Predictions of a model fitted to DFT for real and hypothetical materials.

We ran ML-DFT-r2SCAN on MgCr2P2 (space group I4/mmm) and found that its average linear thermal expansivity at T = 300 K is 15.4 ×10⁻⁶ K⁻¹.
We ran ML-r2SCAN, quasi-harmonic to first order on CrIrC2 (space group Amm2) and found that its direction-averaged linear expansion coefficient αL(300 K) computed with the r2SCAN functional is 5.1 ×10⁻⁶ K⁻¹.
When RbDyZnTe3 (space group Cmcm) is calculated with ML-r2SCAN+rVV10, quasi-harmonic to first order, the direction-averaged linear expansion coefficient αL(300 K) computed with the r2SCAN functional is 20.4 ×10⁻⁶ K⁻¹.
When Y6ZnBi2 (space group P-62m) is calculated with ML-DFT-r2SCAN, the average linear thermal expansivity at T = 300 K is 12.2 ×10⁻⁶ K⁻¹.
We ran ML-r2SCAN, quasi-harmonic to first order on Sm5VBiIr (space group R-3m) and found that its direction-averaged linear expansion coefficient αL(300 K) computed with the r2SCAN functional is 11.0 ×10⁻⁶ K⁻¹.
When ScAsO4 (space group Pnc2) is calculated with ML-r2SCAN, quasi-harmonic to first order, the direction-averaged linear expansion coefficient αL(300 K) computed with the r2SCAN functional is 5.7 ×10⁻⁶ K⁻¹.
When Fe2CoGaC (space group C2/m) is calculated with ML-r2SCAN, quasi-harmonic to first order, the direction-averaged linear expansion coefficient αL(300 K) computed with the r2SCAN functional is 11.0 ×10⁻⁶ K⁻¹.
When Ce2Fe31Si7C3 (space group P-4m2) is calculated with ML-r2SCAN, quasi-harmonic to first order, the direction-averaged linear expansion coefficient αL(300 K) computed with the r2SCAN functional is 10.2 ×10⁻⁶ K⁻¹.
We ran ML-DFT-r2SCAN on Si19H30C19N2O10 (space group P-1) and found that its average linear thermal expansivity at T = 300 K is 11.8 ×10⁻⁶ K⁻¹.
We ran ML-r2SCAN, quasi-harmonic to first order on CaMnZnP2 (space group P21/m) and found that its direction-averaged linear expansion coefficient αL(300 K) computed with the r2SCAN functional is 13.5 ×10⁻⁶ K⁻¹.
We ran ML-r2SCAN, quasi-harmonic to first order on ScTi12N7 (space group C2/m) and found that its direction-averaged linear expansion coefficient αL(300 K) computed with the r2SCAN functional is 6.2 ×10⁻⁶ K⁻¹.
When MgZn2S3 (space group C2/c) is calculated with ML-r2SCAN+rVV10, quasi-harmonic to first order, the direction-averaged linear expansion coefficient αL(300 K) computed with the r2SCAN functional is 10.6 ×10⁻⁶ K⁻¹.